AlTi4B5 [Pmma] by ML-r2SCAN => predicted band gap 0.00 eV